Predictions of a model fitted to DFT for possibly hypothetical materials (not simulated directly).

With ML-HSE06+SOC, we obtain for the interface of In0.3125Ga0.6875As0.5Sb0.5 with Al0.3125Ga0.6875As0.4375Sb0.5625 on InP(001) (remark: this method failed a lab check) an electron barrier from the first layer into the second of 0.46 eV.
With ML-r2SCAN, we obtain for Ta11ReSi24 (C2, #5) a formation energy of -0.41 eV per atom.
With ML-r2SCAN, we obtain for CoSi on InP(110) an interface energy of 1.71 J/m².
Calculations on the (111) surface of Na2Bi4Te10Pb3 (P-1) with ML-r2SCAN yield an ionization energy of 4.92 eV.
Calculations on Nb3Ir on ZnO(0001) with ML-r2SCAN yield an interface energy of -1.14 J/m².
With ML-r2SCAN+D4, we obtain for BiY3Te3 (R-3m, #166) a bulk modulus of 38.5 GPa.
Calculations on F on Se's site in IrSbSe (P213) (in the growth that favours it most) with ML-r2SCAN with HSE06 band edges (remark: further charges may be stable) yield a formation energy with Fermi level in mid gap of 1.88 eV.
With ML-r2SCAN, we obtain for amorphous Y–Hf–O–N (28.5 at.% Y, 11.6 at.% Hf, 47.9 at.% O and 12 at.% N) (remark: a learned potential made the glass) a static dielectric constant of 20.3.